## C9H7ClO2 in P1, no. 1
ML-HSE06 results
estimated E_gap: 3.92 eV

## Bi6Te2Se3O4 in R-3m
ML-GW (G0W0 from r2SCAN) results
estimated E_gap: 0.85 eV

## PuHgCsSe3 in Cmcm, no. 63
ML-HSE06 results
estimated E_gap: 1.73 eV

## MgYH4 in Cmcm, no. 63
ML-HSE06 results
estimated E_gap: 0.00 eV

## Ru4Co3AgO12 in Im-3, no. 204
ML-HSE06 results
estimated E_gap: 0.00 eV

## TiSc2SrP4S11 in Pna2_1, no. 33
ML-HSE06 results
estimated E_gap: 1.98 eV

## Bi7Mg12Sb in R-3, no. 148
ML-HSE06 results
estimated E_gap: 0.71 eV

## URhLuO6 in P3_112, no. 151
ML-DD-r2SCANH with spin-orbit coupling results
estimated E_gap: 2.57 eV

## Sc2O5Te in P4_122, no. 91
ML-HSE06 results
estimated E_gap: 4.65 eV

## Fe2VTaTe4 in P-3m1, no. 164
ML-HSE06 results
estimated E_gap: 0.00 eV

## HgNdKS3 in R3m, no. 160
ML-HSE06 results
remark: 4f levels left out
estimated E_gap: 2.49 eV

## KCsB8O12F2 in P321, no. 150
ML-HSE06 results
estimated E_gap: 7.79 eV

## Mg2LaBTe in P4/mmm, no. 123
ML-HSE06 with spin-orbit coupling results
estimated E_gap: 0.00 eV

## Zr16InLa15O56 in R-3m, no. 166
ML-HSE06 results
estimated E_gap: 5.03 eV

## Bi4MgSr in Cmcm, no. 63
ML-HSE06 results
estimated E_gap: 0.00 eV

## Pd2ScYSb2 in Pm, no. 6
ML-HSE06 results
estimated E_gap: 0.38 eV